A fitted model's guesses

According to ML-r2SCANh, orthorhombic Sr₃Zn₃Mo₂N₈ (Ima2) (remark: without LO-TO splitting) has a highest zone-center phonon frequency of 926 cm-1. According to ML-r2SCAN with HSE06 band edges, WNi₄ deposited on InAs(100) (remark: this method failed a lab check) has an electron barrier of -0.3 eV. According to ML-r2SCAN+rVV10, R-3m Sb2Te3(0001) on I-42d CdSnP2(100) (remark: this method failed a lab check) has a work of separation of 0.3 J/m². At the ML-r²SCAN level, orthorhombic La₃Si₅ (Cmcm) shows a formation energy of -0.7 eV/atom. According to ML-r2SCAN+rVV10, triclinic MgMo₃S₄ (P1̄) has a bulk modulus of 93 GPa. At the ML-r²SCAN level, rhombohedral GdOF(0001) surface shows an ionization energy of 6.5 eV. At the ML-r²SCAN level, the Al host with P solute at T = 900 K shows a free energy of segregation to grain boundaries of -0.6 eV. At the ML-r2SCAN0 level, rhombohedral CuGaF₆ (R3̄) shows a static dielectric constant of 7. According to ML-r²SCAN, tetragonal Na₂UO₄(001) surface (I4/mmm) has an ionization energy of 4.8 eV. At the ML-r²SCAN level, the N–H exchange defect in triclinic C₁₁H₉Cl₂N₃O₄ (P1̄) (charge: 0) shows an energy to exchange two nearby atoms of 0.7 eV. According to ML-r²SCAN, monoclinic ordered Cd₀.₇₅Mg₀.₂₅Se (C2/m) (at 300 K) has an isotopically pure lattice thermal conductivity of 1.6 W/(m K). According to ML-r²SCAN, orthorhombic Mo₆AgC(013) surface (Amm2) has a work function of 4.3 eV.